These calculated values have been blurred a little, so none is exact

Calculations on substitutional Ta on the Hf site with a single N atom replacing O as its nearest neighbour in polar orthorhombic HfO2 with approximate HSE06 yield a transition level above valence band (+1/0) of 1.77 eV.
Calculations on the S_C-Sc_Si pair in 4H-SiC with approximate HSE06 (remark: at or just beyond a band edge in HSE06) yield an energy of the +1/-1 transition above the valence band top of 3.22 eV.